Within ML-r2SCAN and r2SCAN+rVV10, ordered Mg₀.₂₅Hg₀.₇₅Te (P4̄3m) is found to have a clamped-ion dielectric permittivity ε(∞) of 10.6.
Cs₂Nb₂P₂Se₆S₅ (P2/c) was studied in ML-r²SCAN, where its clamped-ion dielectric permittivity ε(∞) equals 4.99.
Within ML-r2SCAN+U and PBEsol+U, CoAs₂O₄ (P4₂/m) is found to have a clamped-ion dielectric permittivity ε(∞) of 4.40.
Within ML-r2SCAN+U and HSE06, Cs₂MoF₆ (P3̄m1) is found to have a clamped-ion dielectric permittivity ε(∞) of 2.28.
Cs₂CoVS₄ (Fddd) was studied in ML-HSE, where its clamped-ion dielectric permittivity ε(∞) equals 4.66.
Within ML-r2SCAN+rVV10 and HSE06, Mn₂AsH₁₆C₂₃N₆Cl₄ (Cc) is found to have a clamped-ion dielectric permittivity ε(∞) of 3.15.
Ce₃MnAlS₇ (P6₃) was studied in ML-HSE, where its clamped-ion dielectric permittivity ε(∞) equals 5.94.
Within ML-HSE, LaAlO₃ (Cmcm) is found to have a clamped-ion dielectric permittivity ε(∞) of 3.22.
LiTaTeO6 (R3) was studied in ML-HSE, where its clamped-ion dielectric permittivity ε(∞) equals 4.18.
Sr₄Mg₂Zn₁₅SnS₂₂ (C2/c) was studied in ML-HSE, where its clamped-ion dielectric permittivity ε(∞) equals 5.38.
Within ML-HSE, K₈OSe₃ (I4/mmm) is found to have a clamped-ion dielectric permittivity ε(∞) of 3.06.
Within ML-r2SCAN+U and HSE06, FrCs₇Rb₇TlW₈F₄₈ (P1̄) is found to have a clamped-ion dielectric permittivity ε(∞) of 2.20.
Within ML-r2SCAN and r2SCAN+rVV10, Rb2AgP (Cmcm) is found to have a clamped-ion dielectric permittivity ε(∞) of 5.86.
Mg₃FeS₂O₈ (Pmc2₁) was studied in ML-HSE06, on the structure from r2SCAN+U, where its clamped-ion dielectric permittivity ε(∞) equals 2.80.
Within ML-HSE, Mg₅ZnO₆ (C2/m) is found to have a clamped-ion dielectric permittivity ε(∞) of 3.16.
MgHgSnSe4 (I-4) was studied in ML-r2SCAN and r2SCAN+rVV10, where its clamped-ion dielectric permittivity ε(∞) equals 6.96.
GaNaCr4Se8 (F-43m) was studied in ML-r2SCAN and HSE06, where its clamped-ion dielectric permittivity ε(∞) equals 8.6.
Within ML-r²SCAN, MgSiP₂ (Pna2₁) is found to have a r2SCAN-calculated ε_inf of 7.59.
MnAl2H6 (C2/c) was studied in ML-r2SCAN+U and HSE06, where its clamped-ion dielectric permittivity ε(∞) equals 5.19.
Dy₂OSe₂ (P2₁/c) was studied in ML-r²SCAN, where its clamped-ion dielectric permittivity ε(∞) equals 6.48.
Within ML-HSE, Mg₈In₃MoSe₁₂ (P1̄) is found to have a clamped-ion dielectric permittivity ε(∞) of 7.96.
Within ML-HSE, Sr₂ZnWO₆ (P2₁/c) is found to have a clamped-ion dielectric permittivity ε(∞) of 4.15.
Within ML-r²SCAN, Mg(HSO₄)₂ (P2₁/c) is found to have a clamped-ion dielectric permittivity ε(∞) of 2.26.
LiScO2 (Fdd2) was studied in ML-r²SCAN, where its clamped-ion dielectric permittivity ε(∞) equals 3.90.
NaAc₂TaO₆ (P2₁/c) was studied in ML-r2SCAN and HSE06, where its clamped-ion dielectric permittivity ε(∞) equals 3.93.
NaNd3SnS7 (P63) was studied in ML-r²SCAN, where its clamped-ion dielectric permittivity ε(∞) equals 6.41.
Within ML-r²SCAN, B₂AsP (I4̄2d) is found to have a clamped-ion dielectric permittivity ε(∞) of 9.1.
KNF₅ (P1̄) was studied in ML-r2SCAN and HSE06, where its clamped-ion dielectric permittivity ε(∞) equals 1.99.
NaCrMo₂O₈ (P2/c) was studied in ML-r2SCAN+U and HSE06, where its clamped-ion dielectric permittivity ε(∞) equals 4.16.
Ba4ZrTi3O12 (R-3m) was studied in ML-r2SCAN and PBEsol+U, where its clamped-ion dielectric permittivity ε(∞) equals 5.61.
Within ML-r²SCAN, CrO₃ (P6₃/m) is found to have a clamped-ion dielectric permittivity ε(∞) of 3.59.
Within ML-HSE, Ca₃YPu₂Cr₂O₁₁ (P6₃/mmc) is found to have a clamped-ion dielectric permittivity ε(∞) of 4.55.